ML-r²SCAN gives CoPdZnSn [I-4m2] a colour CIELAB (L*) of 76.3.
ML-r²SCAN predicts that La2ZrTa3Nb5 [P3m1] has a colour CIELAB (L*) of 80.4.
ML-r²SCAN gives Y2Ir7 [R-3m] a colour CIELAB (L*) of 84.2.
ML-r²SCAN gives Ba2Au3AlGe4 [P-4m2] a colour CIELAB (L*) of 75.2.
ML-r²SCAN gives TiCr4Si2Pt7 [P4/nmm] a colour CIELAB (L*) of 80.2.
ML-r²SCAN gives SmFe2Si2 [I4/mmm] a colour CIELAB (L*) of 72.9.
ML-r²SCAN gives Ti3CSbN [P-1] a colour CIELAB (L*) of 76.8.
ML-r²SCAN gives V2Ru2Ge [R-3m] a colour CIELAB (L*) of 80.9.
ML-r²SCAN gives Ba2Ga5Mg3 [P-4m2] a colour CIELAB (L*) of 80.0.
ML-r²SCAN predicts that Ta3Ti5Nb2Zn10 [R-3m] has a colour CIELAB (L*) of 78.9.
ML-r²SCAN gives Pt3Sn5 [I4/m] a colour CIELAB (L*) of 82.0.
ML-r²SCAN predicts that SrSm2Mn13Ga3Sn12 [P312] has a colour CIELAB (L*) of 78.1.
ML-r²SCAN predicts that SrFeTaGa2 [P4/mmm] has a colour CIELAB (L*) of 75.2.
ML-r²SCAN predicts that ZrCoNiP2 [P21/c] has a colour CIELAB (L*) of 75.7.
ML-r²SCAN predicts that Li3HfMg2Ag6 [Pmmm] has a colour CIELAB (L*) of 86.1.
ML-r2SCAN+rVV10 gives Nd3TiSn5 [P63/mcm] a colour CIELAB (L*) of 77.9.
ML-r²SCAN predicts that YSc2Mg6 [P6/mmm] has a colour CIELAB (L*) of 81.8.
ML-r2SCAN+rVV10 gives La3Pt [Cmcm] a colour CIELAB (L*) of 84.7.
ML-r²SCAN gives ScRh4Ir6 [I-42m] a colour CIELAB (L*) of 88.2.
ML-r²SCAN predicts that ZrCo5Si3 [P63/m] has a colour CIELAB (L*) of 77.6.
ML-r²SCAN gives TaNbGe4 [C2/m] a colour CIELAB (L*) of 78.2.
ML-r²SCAN predicts that Fr2PaW3O12 [R-3m] has a colour CIELAB (L*) of 41.9.
ML-r²SCAN predicts that Cu2Al [P-62m] has a colour CIELAB (L*) of 82.2.
ML-r²SCAN predicts that Zr6UZn3As4 [Pmc21] has a colour CIELAB (L*) of 74.8.